Estimates, from a fitted model

For each compound: ML-estimated Debye temperature [K]; ML-estimated thermal conductivity [W/(m K)]
HfReP0.4Si0.6, 335, 6.7
Li2Si3B (P4332), 610, 7.7
CaMn3Ni, 335, 7.4
SrB13, 1101, 40.3
Rb2F, 123, 16.3
Na4Al3Si3ClS12, 290, 1.23
LuRuC2, 424, 17.0
ZnS0.8O0.2, 344, 5.8
LuRu2Pd5, 298, 27.6
Ba2Li6EuSb4, 249, 1.61
Hf3Sb, 184, 6.7
ScRh2Bi2 (P21/m), 191, 7.9
CeGaAg2, 170, 10.3
C0.85N0.15Si2.06, 819, 30.6
LaPtF0.09Si2.91, 361, 18.7
Fe2.68V0.32Ge, 405, 7.1